Crystal; Space group; Method; Imaginary dielectric function ε_2 (interband only) at 2 eV
Ba₂MgPd₄Sb₃; #115; ML-r2SCAN meta-GGA; 9.9